Machine-learning estimates, not calculations

monoclinic HfO2 (P21/c), Ti on Hf's site next to interstitial vanadium (V, which isn't a vacancy) / ML-predicted hybrid DFT (HSE06) / binding energy Eb for neutral pair from neutral constituents (positive means attraction): 1.2 eV
3C-SiC, Sc(Si) diffusing via V(Si), q = +1 / estimated HSE06 / migration barrier: 6.66 eV